Estimated by a model fitted to DFT

2H-MoS2 (P63/mmc), Nb on Mo's site next to Zr on Mo's site / surrogate hybrid DFT (HSE06) / binding energy (positive if they attract) (between neutral defects): -0.19 eV